Rough figures, taken from calculations and perturbed at random

ferroelectric orthorhombic hafnium oxide, silicon–tantalum defect pair (Si_Hf–Ta_Hf) by approximate DFT-HSE06 (remark: some electrons of Si_Hf–Ta_Hf(-6) may be the host's own; Si_Hf–Ta_Hf(-6) may not be converged; some electrons of Si_Hf–Ta_Hf(-7) may be the host's own; Si_Hf–Ta_Hf(-7) may not be converged; the host may rearrange around Si_Hf–Ta_Hf(-6)) => (-6/-7) defect level above the top of the valence band 5.97 eV
monoclinic zirconia (space group P2₁/c), aluminum–hydrogen defect pair (Al_Zr–Hᵢ) by approximate DFT-HSE06 => pair binding energy (neutral pair from neutral constituents, positive if bound) 4.77 eV
corundum (alumina), carbon–vacancy defect pair (C_Al–V_Al) by approximate DFT-HSE06 (remark: C_Al–v_Al(-3) may not be converged) => (-2/-3) defect level above the top of the valence band 6.86 eV
α-quartz silica (space group P3₂21), sulfur–hydrogen defect pair (S_O–Hᵢ) by approximate DFT-HSE06 => pair binding energy (neutral pair from neutral constituents, positive if bound) 0.32 eV
zinc-blende GaAs (space group F-43m), Be on Ga's site next to O on As's site by approximate DFT-HSE06 => pair binding energy (neutral pair from neutral constituents, positive if bound) 2.1 eV
wurtzite gallium nitride, iron–beryllium defect pair (Fe_Ga–Beᵢ) by approximate DFT-HSE06 => pair binding energy (neutral pair from neutral constituents, positive if bound) 2.34 eV